# Properties predicted by machine learning for materials that may not exist (not calculations)

| formula | symmetry | theory | reflectance (dip in reflectance) [%] |
|---|---|---|---|
| tetragonal Te5RhRu4 | P4/mmm | ML-r2SCAN meta-GGA | 46.4 |
| Mg3Ga2Co18AgPd3 | Pmmm | ML-r2SCAN meta-GGA | 55.6 |
| monoclinic Ca9In8Ag4Rh15 | C2/m | ML-r2SCAN meta-GGA | 48.2 |
| CePtSn | Pnma | ML-r2SCAN meta-GGA | 39.3 |